Read every value below as a machine-learned estimate of what the stated method would give, not as a calculation or measurement. Some random noise has been added.

If you need the interfacial segregation energy (energy at the preferred interface site, taking the semiconductor interior as zero) for SrSi (relaxed from COD 1538529) on Si(110) with a single Be atom replacing Si at the interface (remark: an idealized interface), estimated DFT (r2SCAN) gives -1.8 eV.
The interfacial dopant segregation energy obtained with estimated DFT (r2SCAN) for a single Cu interstitial at the plane of contact between CoSi2 and Ge(110) (remark: an idealized interface) is -1.29 eV.
For the (Na_i + F_Si) complex in Si, the complex binding energy (neutral pair from neutral constituents, energy released on pairing) expected from estimated hybrid DFT (HSE06) is 2.33 eV.
Q: What is the estimated hybrid DFT (HSE06) interstitial trapping energy for diamond cubic Si (Fd-3m) containing one Zn atom in an interstitial position attached to the B4V complex (remark: all defects neutral)? A: 3.9 eV.
Result for the O$_{\mathrm{i}}$-Nb$_{\mathrm{i}}$ associate in CuAu-I ordered InGaAs$_2$ (an ordered alloy), estimated hybrid DFT (HSE06) level, binding energy (positive if they attract) (between neutral defects): 1.6 eV.
System: an arsenic-for-sulfur substitution neighboring an aluminum-for-molybdenum substitution in 2H-MoS$_2$; functional: estimated hybrid DFT (HSE06); binding energy (positive if they attract) (between neutral defects): -0.2 eV.
Q: What is the estimated DFT (r2SCAN) work of separation (relaxed separated slabs minus the joined interface, per unit area, with the impurity on its preferred side) for the Cu(111)/Cu2O(111) junction incorporating an amount of S equivalent to 0.81 ML (remark: not checked against measurements)? A: 0.42 J/m^2.
Our estimated DFT (r2SCAN) estimate of the work of separation for Cu(111) on YB6(111) with F at 8.1 atoms per nm² trapped beneath the film (remark: not checked against measurements) is 0.47 J/m^2.
Within estimated hybrid DFT (HSE06), the binding energy of the added interstitial for one Zn atom in an interstitial position trapped by the vacancy-dopant cluster Al4V in silicon (Si) (remark: all defects neutral) comes to 2.2 eV.
Result for the nickel interstitial paired with a bismuth atom occupying a silicon lattice site in zinc-blende Si0.5Ge0.5 (alloy in an ordered configuration), estimated hybrid DFT (HSE06) level, binding energy (positive if they attract) (between neutral defects): about 0.8 eV.
The short answer is that the estimated hybrid DFT (HSE06) binding energy of the complex (neutral pair from neutral constituents, energy cost of separating the pair) for a W_Al-C_La pair in rhombohedral AlLaO3 (R-3c) is about 1.9 eV.
Estimated DFT (r2SCAN) puts the segregation energy (energy change on moving the dopant from inside the semiconductor to its most stable interface site) for N at a site normally held by Si at the plane of contact between WSi2 (MoSi2 type) and SiGe(110) (remark: an idealized interface) at -2.2 eV.
In the case of the In(C)–Hf(i) pair in cubic diamond (carbon), the binding energy E_b for neutral pair from neutral constituents (> 0 is attractive) from estimated hybrid DFT (HSE06) is 5.4 eV.
Estimated DFT (r2SCAN) work of adhesion (energy per area to part the interface into relaxed surfaces, leaving the impurity where the energy is lower) for the interface between Re(0001) and TiC(110) containing H at an areal density of 7.6 nm^-2 (remark: not checked against measurements): 3.9 J/m^2.
The entry for Sr on Si's site next to Y on Ge's site in zinc-blende SiGe (F-43m, an ordered alloy) records the estimated hybrid DFT (HSE06) binding energy E_b for neutral defects (positive = bound) as about 2.6 eV.
Density functional theory with estimated hybrid DFT (HSE06) puts the binding energy of the complex (positive means attraction) for neutral pair from neutral constituents for a substitutional Y atom complexed with a substitutional Te atom (YSi–TeSi) in Si at 2.5 eV.
We consider interstitial Co at the plane of contact between amorphous Al0.6Nd0.4O1.5 and Si(001) (remark: an idealized interface; a learned potential made the glass), for which the estimated DFT (r2SCAN) minimum segregation energy (interface minus semiconductor interior, at the most favourable site) is -0.2 eV.
